Estimates, from a fitted model

For each compound: ML-estimated highest optical phonon frequency [cm⁻¹]; ML-estimated elastic modulus E [GPa]; ML-estimated volume per atom [Å³/atom]
BrCuSe<sub>2</sub> | 220 32.1 25